{"formula": "monolayer WSe2 covered by a-Tm2O3", "xc": "ML-r²SCAN with hybrid band edges", "remark": "a learned potential made the glass; this method failed a lab check; 4f levels left out", "band offset CBM(Tm2O3) − CBM(WSe2) [eV]": 2.5}
{"formula": "lanthanum hafnium oxide LaHf2O3", "sg": "P-3m1, No. 164", "xc": "ML-DFT-PBEsol", "electron-phonon resistivity at 300 K [micro-ohm cm]": 40}